Machine-learning estimates, not calculations

Compound & Method & Remark & Work of separation W$_{sep}$ [J/m²] \\
\hline
Fd-3m zinc gallate (110)/Pa-3 platinum diarsenide (110) junction & ML-predicted r2SCAN+rVV10 & - & 1.44 \\
Fm-3m gold(111)/Cmcm Zr$_{3}$AlN(001) junction & ML-predicted r2SCAN+rVV10 & - & 3.26 \\
P4$_{2}$/mcm silver hexafluorotantalate (001)/P6$_{3}$mc gallium nitride (10-10) junction & ML-predicted r2SCAN+rVV10 & - & 0.98 \\
Fm-3m iridium(110)/R-3m bismuth telluride (0001) junction & ML-predicted r2SCAN+rVV10 & this method failed a lab check: work of separation & 2.19 \\